Machine-learning estimates for materials that may not exist (not calculations):

Calculations on In3GaB2O9 (P4/mcc, tetragonal) with ML-r2SCAN+rVV10 yield an electron effective mass of 0.34 m₀.
With ML-r2SCAN+rVV10, we obtain for Rb2LiHgBr5 (Cmc21, orthorhombic) an electron effective mass of 0.52 m₀.
Calculations on Ta2NbV3O15 (C2/c, monoclinic) with ML-r2SCAN+U yield an electron effective mass of 0.93 m₀.
With ML-r2SCAN, we obtain for C16H14OS (Pc, monoclinic) an electron effective mass of 5.4 m₀.